Surrogate-model predictions

| Crystal | Space group | System | Functional | Remark | Result |
|---|---|---|---|---|---|
| Ni | Fm-3m | lanthanum migration by the vacancy mechanism, fcc, on Ni's site, paired with a vacancy of Ni | surrogate r2SCAN | - | rate-limiting migration barrier 1.66 eV |
| GaN | - | interstitial Te atoms [0], wurtzite | ML-estimated HSE06 | - | activation energy for migration 1.22 eV |
| diamond-cubic Ge | - | carbon at a substitutional site next to interstitial vanadium | surrogate HSE06 | - | pair binding energy (positive if bound) for Fermi level in the middle of the gap 0.26 eV |
| zinc-blende ZnS | - | V_S-Co_i pair | surrogate HSE06 | shallow levels aren't counted | ε(+1/0) above the valence band maximum 2.32 eV |
| TiN | Fm-3m | vacancy-mediated Sc_Ti (V_Ti partner), rock-salt | ML-predicted r2SCAN | - | migration energy 3.94 eV |
| β-Ga2O3 | - | single Na atom replacing Ga and a vacant O site side by side | surrogate HSE06 | - | E_B (neutral) 5.47 eV |
| zinc-blende SiGe | F-43m | complex of substitutional Pd on the Si sublattice and a Cu atom at an interstitial site, an ordered alloy | ML-HSE06 | - | E_B (neutral) 1.29 eV |
| theta-Al2O3 | C2/m | K_i interstitial beside a chromium interstitial | estimated HSE06 | shallow levels aren't counted | 0/-1 level relative to the VBM 6.54 eV |
| zinc-blende AlAs | - | Ge_Al-Cr_i complex | ML-predicted HSE06 | - | neutral complex dissociation energy 0.28 eV |
| TaC | - | Zn(Ta) diffusing via V(Ta), rock-salt | estimated r2SCAN | - | migration barrier 4.35 eV |
| monoclinic ZrO2 | - | 1NN complex of Nb occupying one Zr site with Nb on the Zr sublattice | ML-predicted HSE06 | - | pair binding energy for a Fermi level at mid-gap -0.08 eV |
| zircon-type HfSiO4 | - | As_O-H_i complex | ML-HSE06 | - | binding energy (positive if they attract) (As_O(-1) + H_i(-1) → As_O–H_i(-2)) -0.04 eV |
| bixbyite In2O3 | - | interstitial vanadium atom paired with a vacant oxygen site | ML-estimated hybrid DFT (HSE06) | - | association energy (Va(O)^{2+} + vanadium(i)^{3+} → (Va(O)–vanadium(i))^{5+}, energy cost of separating the pair) -1.62 eV |
| zinc-blende CdTe | - | Hf in interstitial configuration in the +4 charge state | ML-r2SCAN | - | migration barrier 1.46 eV |
| 2H-WSe2 | P63/mmc | Be_W-S_Se complex | ML-HSE06 | - | defect-pair binding energy for Be_W(-2) + S_Se(0) → Be_W–S_Se(-2) 0.12 eV |
| GaAs | - | Co_int in the +2 charge state, zinc-blende | ML-HSE06 | - | migration energy 0.62 eV |
| 4H-SiC | - | O_C-Co_i complex | ML-predicted HSE06 | shallow levels aren't counted | location of ε(0/-1) above the valence band edge 3.1 eV |
| YOF | R-3m | Sb_int [-1], rhombohedral | ML-estimated r2SCAN | - | migration barrier 1.2 eV |
| β-Si3N4 | - | single Ta atom replacing Si directly beside a single N vacancy | surrogate HSE06 | - | binding energy when E_F lies at the conduction band's bottom 2.23 eV |
| zinc-blende InP | - | substitutional Mg on the In site directly beside a single Ga atom replacing P | surrogate HSE06 | - | binding energy (positive if they attract) (Ga_P(+1) + Mg_In(-1) → Ga_P–Mg_In(0)) 0.68 eV |
| wurtzite AlN | P63mc | nearest-neighbour configuration of the Na_Al substitutional defect and the Ge-on-Al substitution | surrogate HSE06 | shallow levels aren't counted | (+2/+1) level measured from the valence band maximum 0.03 eV |
| HfO2 | Pca21 | nearest-neighbor pair of substitutional Nb on the Hf sublattice and C substituting for O | ML-HSE06 | - | energy gain upon C_O(-2) + Nb_Hf(-2) → C_O–Nb_Hf(-4) -0.1 eV |
| NiSi | Pnma | vacancy-assisted Cd on Ni sites (with V_Ni), orthorhombic | surrogate r2SCAN | - | migration barrier 2.46 eV |
| zinc-blende GaSb | - | H interstitial next to a Na interstitial | surrogate HSE06 | shallow levels aren't counted | transition level above valence band (+2/0) 0.1 eV |